{"compound": "tetragonal Mg4NbPt5 intermetallic", "space_group": "P4/mmm, #123", "system": "(110) slab", "method": "an ML model of the study of adsorption in HSE06 (starting from r²SCAN's structures)", "adsorption energy of OH by HSE06 [eV]": -1.39}
{"compound": "RaSb2P2", "space_group": "P63/mmc", "system": "(0001) surface", "method": "ML-RPBE", "adsorption energy of N by RPBE [eV]": 0.82}
{"compound": "orthorhombic titanium palladium telluride TiPd3Te(001)", "space_group": "Amm2, #38", "method": "ML-r²SCAN", "adsorption energy of C by r2SCAN [eV]": 3.77}
{"compound": "Sc2RhAg", "space_group": "P4/mmm", "system": "(113) surface", "method": "ML-r²SCAN", "adsorption energy of H2O by r2SCAN [eV]": -0.93}
{"compound": "orthorhombic Ni3WBa4 intermetallic", "space_group": "Pnnm, #58", "system": "(110) slab", "method": "ML-r²SCAN", "adsorption energy of F by r2SCAN [eV]": -2.86}
{"compound": "V3Sn5Sb3", "space_group": "Cm", "system": "(001) surface", "method": "ML-r²SCAN", "adsorption energy of H2O by r2SCAN [eV]": -0.28}
{"compound": "orthorhombic neptunium iron germanide Np3Fe4Ge4(001)", "space_group": "Immm, #71", "method": "ML-RPBE", "adsorption energy of O by RPBE [eV]": -2.12}
{"compound": "orthorhombic Au11Pd2Ag2In4Sc2(010)", "space_group": "Pmm2, #25", "method": "ML-RPBE", "adsorption energy of CO by RPBE [eV]": -0.30}
{"compound": "LiSc3Fe6CuSn4", "space_group": "I4mm", "system": "(110) surface", "method": "ML-r²SCAN", "adsorption energy of O by r2SCAN [eV]": -2.25}
{"compound": "Tb2NiAl4Si2", "space_group": "I4/mmm", "system": "(101) surface", "method": "an ML model of the study of adsorption in HSE06 (starting from r²SCAN's structures)", "adsorption energy of S by HSE06 [eV]": -2.41}
{"compound": "monoclinic vanadium tungsten nitride V12WN3(111)", "space_group": "C2, #5", "method": "an ML model of the study of adsorption in HSE06+D4 (starting from r²SCAN's structures)", "adsorption energy of H by HSE06+D4 [eV]": -1.40}
{"compound": "trigonal RaMg6Pt2Au2 intermetallic", "space_group": "P-3m1, #164", "system": "(0001) slab", "method": "ML-BEEF-vdW, on RPBE's structures", "adsorption energy of O by BEEF-vdW [eV]": -1.60}
{"compound": "Tl4In6Co9Ge10Pd6", "space_group": "P-3m1", "system": "(10-12) surface", "method": "ML-r²SCAN", "adsorption energy of H by r2SCAN [eV]": -0.35}
{"compound": "orthorhombic calcium niobium oxide CaNb2O4(103)", "space_group": "Pnma, #62", "method": "ML-r²SCAN", "adsorption energy of H2O by r2SCAN [eV]": -1.18}
{"compound": "monoclinic rhodium indium silicide RhInSi(100)", "space_group": "P2_1/m, #11", "method": "ML-r²SCAN", "adsorption energy of CO by r2SCAN [eV]": -0.44}
{"compound": "Pt3Mn2", "space_group": "Ibam", "system": "(101) surface", "method": "ML-BEEF-vdW, on RPBE's structures", "adsorption energy of N by BEEF-vdW [eV]": 0.47}
{"compound": "monoclinic Mn2Cu2Ni21Pt7 intermetallic", "space_group": "C2/m, #12", "system": "(11-1) slab", "method": "ML-r²SCAN", "adsorption energy of Cl by r2SCAN [eV]": -1.62}
{"compound": "tetragonal Co7Mn3 intermetallic", "space_group": "P4/mmm, #123", "system": "(001) slab", "method": "ML-RPBE", "adsorption energy of O by RPBE [eV]": -0.53}
{"compound": "V2Co3B2", "space_group": "Cmmm", "system": "(331) surface", "method": "ML-RPBE", "adsorption energy of C by RPBE [eV]": 1.07}
{"compound": "tetragonal titanium zirconium nitride TiZr4N5(001)", "space_group": "I4/m, #87", "method": "an ML model of the study of adsorption in HSE06+D4 (starting from r²SCAN's structures)", "adsorption energy of H by HSE06+D4 [eV]": -0.29}
{"compound": "hexagonal CeCu4Cd intermetallic", "space_group": "P-6m2, #187", "system": "(11-22) slab", "method": "an ML model of the study of adsorption in HSE06 (starting from r²SCAN+rVV10's structures)", "adsorption energy of CO by HSE06 [eV]": -1.48}
{"compound": "orthorhombic tungsten niobium boride WNbB2(111)", "space_group": "Amm2, #38", "method": "ML-r²SCAN", "adsorption energy of OH by r2SCAN [eV]": -1.14}
{"compound": "VRu5Ga4", "space_group": "P-42m", "system": "(001) surface", "method": "ML-r²SCAN", "adsorption energy of NH3 by r2SCAN [eV]": -0.78}
{"compound": "trigonal Ni2As6RuRh3(01-13)", "space_group": "P-3m1, #164", "method": "ML-RPBE", "adsorption energy of CO by RPBE [eV]": -1.22}